Estimates, from a fitted model

For each compound: ML-estimated lattice parameter c [Å]; ML-estimated highest optical mode frequency [THz]
P6$_{3}$mc ZrMoGe is 5.64 8.62
R-3c Ba$_{3}$FeRhO$_{6}$ is 11.59 18.7
R3m Tl$_{3}$PO$_{3}$ is 7.86 24.4
P-6c2 CsTa(GeO3)3 is 9.85 29.7
P4/mbm Sr$_{4}$In$_{2}$Te$_{2}$S$_{5}$ is 10.28 10.1
R-3 Ta$_{6}$Tl$_{2}$VBr$_{18}$ is 16.53 9.11
P6$_{3}$/mmc V$_{2}$SnAl is 8.79 11.2
P4$_{1}$2$_{1}$2 CdAs$_{4}$ is 9.11 8.11